According to ML-r2SCAN+rVV10, melt-quenched amorphous Si23Nb7.5La1.9O67.6 (remark: a learned potential made the glass) has a mean coordination of the cations of 4.4.

At the ML-r2SCAN+rVV10 level, a-Hf0.43Zr0.37B0.2OxNy (N/(N+O) = 0.06) (remark: a learned potential made the glass) shows a mean coordination of the cations of 5.9.

According to ML-r2SCAN+rVV10, melt-quenched amorphous Hf24La8.4Y5.7O47N14.8 (remark: a learned potential made the glass) has a mean coordination of the cations of 6.1.

According to ML-r2SCAN+rVV10, amorphous Al77Ba16Si7 oxide (remark: a learned potential made the glass) has a mean coordination of the cations of 4.9.